According to ML-r²SCAN+rVV10, triclinic BaHfSe$_{3}$ (P$\bar{1}$) has a heat of formation of -1.87 eV per atom. At the ML-PBEsol level, cubic FrPaF$_{6}$ (F$\bar{4}$3m) shows a heat of formation of -3.53 eV per atom.